Surrogate-model predictions

When hafnium(0001)/sodium tantalate (120) (orthorhombic perovskite type) is calculated with ML-r²SCAN+rVV10 (remark: this method failed a lab check: a work of adhesion's change between two substrates), the work of separation is 2.37 J/m². We ran ML-r²SCAN+rVV10 on P-3m1 HfTe2(0001) on Fm-3m Ni(100) and found that its work of separation is 1.5 J/m². We ran ML-r²SCAN+rVV10 on Fd-3m LaNi2(100) on P63/mmc Tm(10-10) and found that its work of separation is 2.79 J/m². We ran ML-r²SCAN+rVV10 on Pnma Co2Si(001) on Fm-3m Al(111) and found that its work of separation is 3.67 J/m². When I4/mmm WSi2(001) on Pnma PbCl2(001) is calculated with ML-r²SCAN+rVV10 (remark: this method failed a lab check: work of separation), the work of separation is 0.65 J/m². When the magnesium metagermanate (110)/Ga₄GeO₈(20-1) interface is calculated with ML-r²SCAN+rVV10, the work of separation is 0.81 J/m². We ran ML-r²SCAN+rVV10 on the MgAg(100)/scandium trialuminide (110) interface and found that its work of separation is 2.12 J/m². When the hafnium disilicide (010)/dimolybdenum nitride (100) interface is calculated with ML-r²SCAN+rVV10, the work of separation is 3.58 J/m².